These calculated values have been blurred a little, so none is exact

According to approximate DFT-HSE06, the (La(Zr)–Y(Zr)) defect complex in monoclinic zirconium(IV) oxide (remark: the host may rearrange around La_Zr–Y_Zr(+1); the host may rearrange around La_Zr(+1)) has an E_bind (positive if bound) for La(Zr)• + Y(Zr)× → (La(Zr)–Y(Zr))• of 0.91 eV.
At the approximate DFT-HSE06 level, La on Zr's site next to Y on Hf's site in HfZrO4 in Pc (an ordered alloy) shows an E_bind (positive if bound) for neutral defects of 1.06 eV.
At the approximate DFT-HSE06 level, the (N(Se)–N(Se)) defect complex in 2H-tungsten(IV) selenide in P63/mmc shows an E_bind (positive if bound) for neutral defects of 0.04 eV.
According to approximate DFT-r2SCAN, Au migration by the vacancy mechanism in Ti in P63/mmc (hcp, on Ti's site, paired with a vacancy of Ti) has an E_mig within the (0 0 1) plane of 0.82 eV.
According to approximate DFT-HSE06, the (Mg(Al)–Mg(Al)) defect complex in 2H-aluminium nitride has an E_bind (positive if bound) for neutral defects of -0.46 eV.
According to approximate DFT-HSE06, the (Al(La)–Ge(La)) defect complex in A-type lanthanum sesquioxide has an E_bind (positive if bound) for Fermi level at the host's own trapped hole's level of -0.48 eV.
According to approximate DFT-HSE06, the (Cl(S)–Mo(W)) defect complex in 2H-tungsten(IV) sulfide in P63/mmc has a transition level ε(0/+) measured down from the CBM of 0.29 eV.
According to approximate DFT-r2SCAN, diffusion of Si-site Sb via Si vacancies in diamond-cubic elemental silicon (singly positive) has a migration barrier for 3D percolation of 0.92 eV.
At the approximate DFT-HSE06 level, diffusion of O-site Cl via O vacancies in zircon-type hafnium(IV) silicate (singly positive) (remark: At the highest saddle the closed shell isn't the lowest electronic state) shows a migration barrier for 3D percolation of 4.44 eV.
At the approximate DFT-HSE06 level, the (C(O)–S(O)) defect complex in beta-gallium sesquioxide in C2/m shows an E_bind (positive if bound) for neutral defects of 1.28 eV.
According to approximate DFT-HSE06, the (Hf(In)–Mo(In)) defect complex in bixbyite diindium trioxide in Ia-3 (remark: Hf_In–Mo_In(+4) may not be converged) has an E_bind (positive if bound) for Fermi level at the host's own trapped hole's level of -0.86 eV.
At the approximate DFT-HSE06 level, Ga(Sb) in zincblende gallium(III) antimonide in F-43m (remark: Ga_Sb(-1) may not be converged) shows a transition level ε(2-/-) measured from the VBM of 0.09 eV.
According to approximate DFT-HSE06, Fe on Ga's site next to interstitial Be in wurtzite GaN in P63mc has a transition level ε(+/2+) measured from the VBM of 1.09 eV.
At the approximate DFT-HSE06 level, the (Li(Zn)–V(In)) defect complex in indium gallium zinc oxide (InGaZnO4) in P2/m (chemically ordered alloy) (remark: Li_Zn–v_In(-4) may not be converged; Li_Zn–v_In can rearrange into a lower defect) shows a transition level ε(4-/3-) measured from the VBM of 2.21 eV.
At the approximate DFT-HSE06 level, the (Nb(Hf)–V(O)) defect complex in baddeleyite-type hafnium(IV) oxide shows a transition level ε(2+/3+) measured from the VBM of 2.84 eV.
According to approximate DFT-HSE06, the (O(P)–V(P)) defect complex in zincblende gallium monophosphide (remark: the host may rearrange around O_P–v_P(0); O_P–v_P(-1) can rearrange into a lower defect; the host may rearrange around O_P–v_P(-1); O_P–v_P can rearrange into a lower defect) has a transition level ε(-/0) measured from the VBM of 1.47 eV.
At the approximate DFT-HSE06 level, the (V(Ti)–H(i)) defect complex in anatase titanium(IV) oxide (remark: the host may rearrange around v_Ti–H_i(+1)) shows a transition level ε(3-/+) measured from the VBM of 1.65 eV.
At the approximate DFT-HSE06 level, the (Si(Y)–Si(Y)) defect complex in bixbyite yttrium sesquioxide shows an E_bind (positive if bound) for Si(Y)• + Si(Y)•• → (Si(Y)–Si(Y))••• of 0.42 eV.
According to approximate DFT-HSE06, Ga on As's site next to Sn on Ga's site in zinc-blende GaAs in F-43m (remark: Ga_As–Sn_Ga(+1) can rearrange into a lower defect; Ga_As–Sn_Ga(0) can rearrange into a lower defect) has a transition level ε(0/+) measured from the VBM of -0.15 eV.
At the approximate DFT-HSE06 level, diffusion of B-site Ge via B vacancies in zincblende boron monoarsenide (doubly negative) shows a migration barrier for 3D percolation of 3.63 eV.
According to approximate DFT-HSE06, La on Ca's site next to La on Ca's site in CaF2 in Fm-3m (remark: the host may rearrange around La_Ca–La_Ca(-1); the host may rearrange around La_Ca–La_Ca(-2)) has a transition level ε(2-/-) measured down from the CBM of -0.31 eV.
At the approximate DFT-r2SCAN level, Cu hopping between interstitial positions in zincblende zinc monosulfide (singly positive) shows a migration barrier for 3D percolation of 0.31 eV.
At the approximate DFT-r2SCAN level, Co hopping between interstitial positions in wurtzite beryllium monoxide (net charge 0, unpaired electrons: 1) shows an E_mig within the (0 0 1) plane of 0.53 eV.
At the approximate DFT-HSE06 level, the (C(N)–C(N)) defect complex in c-boron nitride shows a transition level ε(0/+) measured from the VBM of 0.41 eV.
At the approximate DFT-HSE06 level, the (N(Ge)–Sb(Ge)) defect complex in germanium-I shows an E_bind (positive if bound) for neutral defects of 1.76 eV.
According to approximate DFT-HSE06, S on O's site next to Si on Zn's site in wurtzite ZnO in P63mc (remark: the host may rearrange around S_O(+2)) has an E_bind (positive if bound) for Fermi level at the valence band maximum of -0.94 eV.
At the approximate DFT-r2SCAN level, Zn hopping between interstitial positions in zircon-type ZrSiO4 (doubly positive) shows a migration barrier along [0 0 1] of 0.05 eV.
According to approximate DFT-HSE06, the (C(i)–O(i)) defect complex in 4H-carborundum has an E_bind (positive if bound) for C(i)× + O(i)′′ → (C(i)–O(i))′′ of 1.95 eV.
At the approximate DFT-HSE06 level, the (N(O)–V(Sc)) defect complex in cubic scandium sesquioxide in Ia-3 shows an E_bind (positive if bound) for N(O)′ + V(Sc)′′′ → (N(O)–V(Sc))′′′′ of -1.37 eV.
At the approximate DFT-HSE06 level, the (Ga(Sn)–Y(Sn)) defect complex in tetragonal tin(II) oxide shows an E_bind (positive if bound) for Ga(Sn)′ + Y(Sn)• → (Ga(Sn)–Y(Sn))× of 0.41 eV.
At the approximate DFT-HSE06 level, the (Be(C)–O(C)) defect complex in cubic diamond (carbon) shows a transition level ε(-/0) measured down from the CBM of 3.14 eV.
According to approximate DFT-HSE06, the (N(O)–V(O)) defect complex in sinoite (disilicon dinitride oxide) has an E_bind (positive if bound) for N(O)× + V(O)• → (N(O)–V(O))• of 1.03 eV.